Q: What does ML-r2SCAN give for AuCrSc₂ in P2₁/m?
A: The predicted E_gap is 0.00 eV.

Task: estimate the ML-HSE06 result for Hf11H18BNO5 in P21.
Answer: predicted E_gap 0.00 eV

Task: estimate the ML-r2SCAN+rVV10 result for C₂MgO₉SiZr in P-1.
Answer: electron effective mass 5.8 m0

Q: What does ML-HSE06 + SOC give for the AlPSb (Sb content 62.5%)/AlP heterojunction grown on Al₀.₃₁₂₅Ga₀.₆₈₇₅P(001) (remark: this method failed a lab check)?
A: The electron barrier from the first layer into the second layer is 0.17 eV.

Task: estimate the ML-r2SCAN+rVV10 with HSE06 band edges result for a B-on-Al antisite in AlAs₄B₃ in P31m (optimal growth conditions for forming the defect) (remark: further charges may be stable).
Answer: formation energy (EF = Eg/2) 0.94 eV

Q: What does ML-r2SCAN+rVV10 give for manganese gallium selenide (MnGa₂Se₄) in I-42m (remark: without LO-TO splitting)?
A: The highest phonon wavenumber at q = 0 (without LO–TO splitting) is 271 1/cm.

Task: estimate the ML-r2SCAN result for a neutral Ti vacancy in TiRuP in Pnma (Ti-rich).
Answer: E_form 2.71 eV

Q: What does ML-r2SCAN with hybrid band edges give for the amorphous Y₀.₉Ta₀.₁O₁.₆/GaN interface (remark: a learned potential made the glass; this method failed a lab check)?
A: The electron barrier from the semiconductor into the insulator is 1.49 eV.

Task: estimate the ML-r2SCAN result for AsMn₂Pd₁₀Sc₂ in P4/mmm.
Answer: formation energy from the elements -0.69 eV atom⁻¹

Q: What does ML-TASK give for Be₃F₄H₂ in C2?
A: The predicted E_gap is 7.69 eV.

Task: estimate the ML-HSE06 result for Br₂CsF₆P₂Rb in P-1.
Answer: predicted E_gap 5.29 eV

Q: What does ML-r2SCAN with HSE06's shift give for amorphous Sr60Zr40 oxide (remark: a learned potential made the glass; this method failed a lab check)?
A: The predicted E_Tauc is 5.00 eV.